Estimates from a network trained on simulations for materials that may not exist

When Al<sub>2</sub>In<sub>2</sub>Se<sub>3</sub>S<sub>3</sub> (P1, no. 1) is calculated with ML-r²SCAN+rVV10 and r²SCAN, the strongest infrared line's intensity is 517 km/mol.

When HgVF<sub>6</sub> (R-3, no. 148) is calculated with ML-r²SCAN and HSE06, the strongest infrared line's intensity is 1569 km/mol.

When NiSn(NH3)2(OH)6 (P-1) is calculated with ML-r²SCAN+rVV10 and HSE06, the strongest infrared line's intensity is 2493 km/mol.

We ran ML-PBEsol+U on SrRhF6 (R-3) and found that its strongest infrared line's intensity is 1039 km/mol.

When Al<sub>4</sub>GeCS<sub>2</sub> (I-42d, no. 122) is calculated with ML-r²SCAN, the strongest infrared line's intensity is 1772 km/mol.

When MnZr<sub>2</sub>O<sub>2</sub>(AsO<sub>4</sub>)<sub>2</sub> (P2<sub>1</sub>, no. 4) is calculated with ML-r²SCAN+U and HSE06, the strongest infrared line's intensity is 1839 km/mol.

We ran ML-r²SCAN and HSE06 on Cu<sub>3</sub>Nb<sub>2</sub>O<sub>8</sub> (P-1, no. 2) and found that its strongest infrared line's intensity is 2607 km/mol.

We ran ML-r²SCAN+rVV10 and r²SCAN on Ba<sub>2</sub>Ca<sub>2</sub>BiPO (I4mm, no. 107) and found that its strongest infrared line's intensity is 1684 km/mol.